Learned estimates of DFT results for possibly hypothetical materials

amorphous SiO2/HfO2 with an oxide layer of 50% La and 50% Ce by ML-r2SCAN (remark: a learned potential made the glass; this method failed a lab check; the HfO2 is largely crystalline) -> ΔVt -0.54 V
amorphous SiO2/HfO2 stack with an oxide layer whose cations are 75% polonium and 25% aluminum by ML-r2SCAN (remark: a learned potential made the glass; this method failed a lab check; the HfO2 is largely crystalline) -> ΔVt -0.75 V
amorphous SiO2/HfO2 stack with an oxide layer whose cations are 50% thorium and 50% vanadium by ML-r2SCAN (remark: a learned potential made the glass; this method failed a lab check; the HfO2 is largely crystalline) -> ΔVt -0.27 V
amorphous SiO2/HfO2 with an oxide layer of 50% Al and 50% Lu by ML-r2SCAN (remark: a learned potential made the glass; this method failed a lab check; the HfO2 is largely crystalline) -> ΔVt -0.09 V
amorphous SiO2/HfO2 stack with an oxide layer whose cations are 75% silver and 25% technetium by ML-r2SCAN (remark: a learned potential made the glass; this method failed a lab check; the HfO2 is largely crystalline) -> ΔVt -0.77 V
amorphous SiO2/HfO2 stack with an oxide layer whose cations are 50% cerium and 50% molybdenum by ML-r2SCAN (remark: a learned potential made the glass; this method failed a lab check; the HfO2 is largely crystalline) -> ΔVt -0.48 V
amorphous SiO2/HfO2 with an oxide layer of 50% Po and 50% Ra by ML-r2SCAN (remark: a learned potential made the glass; this method failed a lab check; the HfO2 is largely crystalline) -> ΔVt -1.32 V
amorphous SiO2/HfO2 stack with an oxide layer whose cations are 50% actinium and 50% strontium by ML-r2SCAN (remark: a learned potential made the glass; this method failed a lab check; the HfO2 is largely crystalline) -> ΔVt -0.92 V
amorphous SiO2/HfO2 with an oxide layer of Ti, at 10.9×10¹⁴ cations/cm² by ML-r2SCAN (remark: a learned potential made the glass; this method failed a lab check; the HfO2 is largely crystalline) -> ΔVt -0.09 V
amorphous SiO2/HfO2 stack with an oxide layer whose cations are 50% boron and 50% titanium by ML-r2SCAN (remark: a learned potential made the glass; this method failed a lab check; the HfO2 is largely crystalline) -> ΔVt -0.11 V
amorphous SiO2/HfO2 stack with an oxide layer whose cations are 50% barium and 50% lutetium by ML-r2SCAN (remark: a learned potential made the glass; this method failed a lab check; the HfO2 is largely crystalline) -> ΔVt -0.87 V
amorphous SiO2/HfO2 stack with an oxide layer whose cations are 50% europium and 50% scandium by ML-r2SCAN (remark: a learned potential made the glass; this method failed a lab check; the HfO2 is largely crystalline) -> ΔVt -0.28 V
amorphous SiO2/HfO2 stack with an oxide layer whose cations are 75% tungsten and 25% barium by ML-r2SCAN (remark: a learned potential made the glass; this method failed a lab check; the HfO2 is largely crystalline) -> ΔVt -0.63 V
amorphous SiO2/HfO2 stack with an oxide layer whose cations are 75% calcium and 25% gallium by ML-r2SCAN (remark: a learned potential made the glass; this method failed a lab check; the HfO2 is largely crystalline) -> ΔVt -0.66 V
amorphous SiO2/HfO2 stack with an oxide layer whose cations are 75% aluminum and 25% silver by ML-r2SCAN (remark: a learned potential made the glass; this method failed a lab check; the HfO2 is largely crystalline) -> ΔVt -0.35 V
amorphous SiO2/HfO2 stack with an oxide layer whose cations are 75% samarium and 25% barium by ML-r2SCAN (remark: a learned potential made the glass; this method failed a lab check; the HfO2 is largely crystalline) -> ΔVt -0.79 V
amorphous SiO2/HfO2 with an oxide layer of 75% Bi and 25% Ba by ML-r2SCAN (remark: a learned potential made the glass; this method failed a lab check; the HfO2 is largely crystalline) -> ΔVt -0.99 V
amorphous SiO2/HfO2 with an oxide layer of 75% Li and 25% Zr by ML-r2SCAN (remark: a learned potential made the glass; this method failed a lab check; the HfO2 is largely crystalline) -> ΔVt -0.74 V
amorphous SiO2/HfO2 stack with an oxide layer whose cations are 50% beryllium and 50% vanadium by ML-r2SCAN (remark: a learned potential made the glass; this method failed a lab check; the HfO2 is largely crystalline) -> ΔVt -0.01 V
amorphous SiO2/HfO2 stack with an oxide layer whose cations are 50% lanthanum and 50% molybdenum by ML-r2SCAN (remark: a learned potential made the glass; this method failed a lab check; the HfO2 is largely crystalline) -> ΔVt -0.44 V
amorphous SiO2/HfO2 with an oxide layer of 75% Pm and 25% Zr by ML-r2SCAN (remark: a learned potential made the glass; this method failed a lab check; the HfO2 is largely crystalline) -> ΔVt -0.44 V
amorphous SiO2/HfO2 stack with an oxide layer whose cations are 50% strontium and 50% technetium by ML-r2SCAN (remark: a learned potential made the glass; this method failed a lab check; the HfO2 is largely crystalline) -> ΔVt -0.73 V
amorphous SiO2/HfO2 with an oxide layer of 75% B and 25% Ge by ML-r2SCAN (remark: a learned potential made the glass; this method failed a lab check; the HfO2 is largely crystalline) -> ΔVt -0.15 V
amorphous SiO2/HfO2 with an oxide layer of 75% Ag and 25% Al by ML-r2SCAN (remark: a learned potential made the glass; this method failed a lab check; the HfO2 is largely crystalline) -> ΔVt -0.80 V
amorphous SiO2/HfO2 stack with an oxide layer whose cations are 75% dysprosium and 25% lutetium by ML-r2SCAN (remark: a learned potential made the glass; this method failed a lab check; the HfO2 is largely crystalline) -> ΔVt -0.35 V
amorphous SiO2/HfO2 stack with an oxide layer whose cations are 75% molybdenum and 25% indium by ML-r2SCAN (remark: a learned potential made the glass; this method failed a lab check; the HfO2 is largely crystalline) -> ΔVt -0.23 V
amorphous SiO2/HfO2 stack with an oxide layer whose cations are 75% zirconium and 25% barium by ML-r2SCAN (remark: a learned potential made the glass; this method failed a lab check; the HfO2 is largely crystalline) -> ΔVt -0.53 V
amorphous SiO2/HfO2 stack with an oxide layer whose cations are 75% promethium and 25% titanium by ML-r2SCAN (remark: a learned potential made the glass; this method failed a lab check; the HfO2 is largely crystalline) -> ΔVt -0.41 V
amorphous SiO2/HfO2 stack with an oxide layer whose cations are 75% yttrium and 25% thallium by ML-r2SCAN (remark: a learned potential made the glass; this method failed a lab check; the HfO2 is largely crystalline) -> ΔVt -0.62 V
amorphous SiO2/HfO2 stack with an oxide layer whose cations are 75% lithium and 25% polonium by ML-r2SCAN (remark: a learned potential made the glass; this method failed a lab check; the HfO2 is largely crystalline) -> ΔVt -1.08 V